Surrogate-model predictions for real and hypothetical materials (not simulated directly)

Ba2PtIrN2 in Pmmm, no. 47, Ba and Ir on each other's sites, charge: 0 by ML-DFT (r2SCAN) → defect formation energy E_form of a closely spaced antisite pair 5.4 eV
MgCuMo in P-62m, Mo and Mg on each other's sites, charge: 0 by ML-DFT (r2SCAN) → defect formation energy E_form of a closely spaced antisite pair 1.2 eV